Estimates, from a fitted model

For each compound: ML-estimated melting point [K]; ML-estimated volume per atom [Å³]
MgIr [Pm-3m] is 1762 14.9
MnIrGe is 1476 15.0
Cr3S is 1568 12.6
MoO4 [P2/c, no. 13] is 488 15.3
Sr4ZrN4 is 1700 19.6
SrSc2(GeO4)2 [C2/c] is 1844 13.3
Rh3Sr2Se2 is 1520 21
K3PrH6 is 958 18.1
Tb2Rh2Cl6O27 is 615 14.3
Os0.9Fe0.1 is 2884 13.8
VSiPd is 1674 14.0
La4Ta2Mn3Se2O12 is 1925 14.9
YbSc is 1176 32
Y2F [Im-3] is 1632 22
PICl6 is 306 30
Mn3Pb2Se2 is 1055 22
ZnSnTe3 is 890 32
Sm26Ni8In9 is 1101 27
BaTi13 is 1592 19.3
Al3Os [P4_2/mnm, no. 136] is 1744 16.1
CoSBr is 921 20
HoZnNi is 1203 17.9
CaTb2O4 is 2341 14.2
Rb4CaI6 is 874 46
BaDyF5 is 1273 14.9
K0.22Cs0.78Cl is 891 35
Ga5AgSe8 is 1246 25
Ge0.2Te0.06Pb0.8Se0.94 is 1085 28
Cs3GdCu2Cl10 is 836 29
Nd4O3F6 is 2043 14.6
Ta4SbS8 is 1645 20
Li3InBr6 is 697 26